Machine-learning estimates, not calculations

surrogate r2SCAN+rVV10 gives Pm-3m ThTe(110) grown on P4/mmm CuAu(110) a separation work of 2.21 J m⁻².

surrogate r2SCAN+rVV10 gives Fm-3m Co2FeAl(111) on Fm-3m PtSn2(111) a separation work of 2.67 J m⁻².

surrogate r2SCAN+rVV10 predicts that Pm-3m LaZn(110) grown on P6_3/mmc Pm(0001) has a separation work of 2.05 J m⁻².

surrogate r2SCAN+rVV10 gives P6/mmm YSi2(10-11) grown on Pmn2_1 WTe2(001) a separation work of 0.45 J m⁻².

surrogate r2SCAN+rVV10 gives P-3m1 MgO2H2(0001) on P-3m1 ZrS2(0001) a separation work of 0.3 J m⁻².

surrogate r2SCAN+rVV10 predicts that P-3m1 ThCu2P2(0001) on P63/mmc MoTe2(0001) has a separation work of 0.51 J m⁻².

surrogate r2SCAN+rVV10 predicts that CuZn(110) on B-ended NbB2(0001) (aluminium diboride structure) (remark: this method has passed no lab check, and failed one on pairs that react) has an ideal work of separation (W_sep) of 2.8 J m⁻².

surrogate r2SCAN+rVV10 gives Fm-3m Ca(111) on Pm-3m LuPd(100) a separation work of 2.43 J m⁻².

surrogate r2SCAN+rVV10 predicts that P4_2/mnm IrO2(100) grown on Pnma NdGaO3(100) (remark: this method failed a lab check: work of separation) has a separation work of 3.14 J m⁻².

surrogate r2SCAN+rVV10 predicts that Pm-3m SmRh(100) grown on Pnna GeAsSe(001) (remark: this method failed a lab check: work of separation) has a separation work of 2.23 J m⁻².

surrogate r2SCAN+rVV10 gives P6_3/mmc Zr(10-10) grown on Pca2_1 PtGeSe(100) (remark: this method failed a lab check: work of separation) a separation work of 3.35 J m⁻².

surrogate r2SCAN+rVV10 predicts that Pm-3m TiIr3(100) grown on Fd-3m ZrMo2(100) has a separation work of 6.01 J m⁻².

surrogate r2SCAN+rVV10 gives R-3m LaCuO2(11-20) grown on R-3m RbLuO2(10-14) a separation work of 0.65 J m⁻².

surrogate r2SCAN+rVV10 gives Fd-3m Bi2Ru2O7(111) grown on Pnnm Zr2Se(010) a separation work of 3.62 J m⁻².

surrogate r2SCAN+rVV10 gives Al(001) deposited on NaTaO3(120) (orthorhombic perovskite type) (remark: this method failed a lab check: a work of adhesion's change between two substrates) an ideal work of separation (W_sep) of 0.67 J m⁻².

surrogate r2SCAN+rVV10 predicts that Pm-3m Ni3Si(110) grown on Pm-3m TiIr3(110) has a separation work of 5.45 J m⁻².

surrogate r2SCAN+rVV10 gives R-3m Pt2Te3(0001) grown on P6_3/m Nb3Se4(10-10) a separation work of 0.86 J m⁻².

surrogate r2SCAN+rVV10 gives P-31c Ti3O(10-10) on I4/mmm WSi2(110) a separation work of 3.7 J m⁻².

surrogate r2SCAN+rVV10 predicts that P6_3/mmc Ta2AlC(0001) grown on Im-3m Ra(100) has a separation work of 1.5 J m⁻².

surrogate r2SCAN+rVV10 gives Fm-3m HfN(100) grown on Cmcm LaRh(111) a separation work of 1.84 J m⁻².

surrogate r2SCAN+rVV10 predicts that Pm-3m TiIr3(100) on I-42d CuGaS2(110) (remark: this method failed a lab check: work of separation) has a separation work of 2.6 J m⁻².

surrogate r2SCAN+rVV10 predicts that I4/mmm VNi3(001) grown on Pm-3m K3AuO(100) (remark: this method failed a lab check: work of separation) has a separation work of 1.16 J m⁻².

surrogate r2SCAN+rVV10 predicts that I4/mcm TiSb2(110) grown on Pm-3n V3Si(100) has a separation work of 2.66 J m⁻².

surrogate r2SCAN+rVV10 predicts that Zn(0001) on ZrSiO4(100) (zircon structure) (remark: this method failed a lab check: a work of adhesion's change between two substrates) has an ideal work of separation (W_sep) of 0.57 J m⁻².